| Crystal | Space group | Case | Theory | Remark | Result |
|---|---|---|---|---|---|
| Cu2ZnSiTe2Se2 | C2 | Sb on Te's site | an ML model of the study of a defect (r²SCAN, against HSE06's band edges) | further charges may be stable | energy of formation of the defect with the Fermi energy at the gap centre, in the growth limit that favours it 0.87 eV |
| a-ZrO2–Pb3Cu interface | - | - | ML-DFT (r2SCAN) | a learned potential made the glass; this method failed a lab check | gate electrode EWF 4.16 eV |
| HgZnTe (Hg fraction 0.0625)/MgSTe (Te fraction 0.5625) heterojunction on a (001) ZnTe substrate | - | - | ML-HSE06 + spin-orbit coupling | this method failed a lab check | conduction band offset (MgS0.4375Te0.5625 relative to Hg0.0625Zn0.9375Te) 0.16 eV |
| LiLa3P2S2 | P-4m2 | - | ML-DFT (r2SCAN) | - | predicted electronic band gap 0.53 eV |
| a-SiSrMgOx (Si:Sr:Mg = 57:35:8) | - | - | an ML model of a learned potential | - | density 3.23 g/cc |
| Ca4ZnIn3 | P4/mmm | - | ML-DFT (r2SCAN) | - | predicted electronic band gap 0.00 eV |
| In0.5625Ga0.4375As/Al0.375Ga0.625As0.0625P0.9375 on InP(001) | - | - | ML-HSE06 + spin-orbit coupling | this method failed a lab check | conduction band offset (Al0.375Ga0.625As0.0625P0.9375 relative to In0.5625Ga0.4375As) 0.43 eV |
| film of BaB2Se6(001) on AlInN2(110) [wurtzite (10-10)] | - | - | ML-r²SCAN+rVV10 with HSE06 band edges | - | valence band offset (BaB2Se6 relative to AlInN2) 0.20 eV |
| Cu3Au(111) on HfO2(001) (tetragonal zirconia structure) | - | - | ML-r²SCAN+rVV10 | this method failed a lab check | work of separation 0.80 J/m^2 |
| GdBiBr6 | C2 | (010) surface | ML-r²SCAN+rVV10 | - | VBM depth below vacuum 7.48 eV |
| LiAg3ZnSi2Se7(100) | P1 | - | an ML model of the study of adsorption in HSE06 (starting from r²SCAN's structures) | - | DFT-HSE06 adsorption energy of atomic hydrogen 1.38 eV |
| CdSe(0001)/OsO2 interface | - | - | ML-DFT (r2SCAN) | - | γ_int 0.08 J/m^2 |
| MnZn2HO6 | C2/m | - | ML-r²SCAN+U | - | bulk modulus 93 GPa |
| Cs2AgSb | Cmcm | - | ML-r²SCAN and r²SCAN+rVV10 | - | ion-clamped dielectric constant 6.37 |
| β-(Al0.375Ga0.625)2O3/β-(Al0.625Ga0.375)2O3 heterojunction on a (010) β-Al0.75In0.5Ga0.75O3 substrate | - | - | an ML model of a dielectric-dependent hybrid + spin-orbit coupling | this method failed a lab check | conduction band offset (β-Al1.25Ga0.75O3 relative to β-Al0.75Ga1.25O3) 0.49 eV |
| YRh4Si | Cmmm | (151) surface | ML-RPBE | - | RPBE adsorption energy of S -2.27 eV |
| Fe(110)/ML PtS2 contact | - | - | ML-r²SCAN+rVV10 with HSE06 band edges | this method failed a lab check | electron barrier height 1.30 eV |
| Y2Cu2Ga | Immm | (001) surface | ML-DFT (r2SCAN) | - | electron work function 2.43 eV |
| In0.25Ga0.75N/Al0.1875Ga0.8125N on Al0.1875Ga0.8125N(0001) | - | - | ML-HSE06 + spin-orbit coupling | this method failed a lab check | valence band offset (In0.25Ga0.75N relative to Al0.1875Ga0.8125N) 0.45 eV |
| K2Rb3P3O10 | C2/c | - | ML-DFT (r2SCAN) | without LO-TO splitting | highest Γ-point phonon frequency 1184 cm-1 |
| film of AlInN2(010) [wurtzite (10-10)] on InP(110) | - | - | ML-r²SCAN+rVV10 with HSE06 band edges | - | valence band offset (AlInN2 relative to InP) -0.98 eV |
| Dy2Ru2Sn | C2/c | - | ML-DFT (r2SCAN) | 4f levels left out | predicted electronic band gap 0.00 eV |
| a-C:H (6 at.% H, density 2.384 g/cm³) | - | - | ML-r²SCAN+rVV10 | a learned potential made the glass | Young's modulus E 320 GPa |
| a-Al-Zr-Sr-O-N (cation ratio Al:Zr:Sr = 71:21:8, N/(N+O) = 0.06) | - | - | ML-r²SCAN+rVV10 | a learned potential made the glass | density 3.83 g/cc |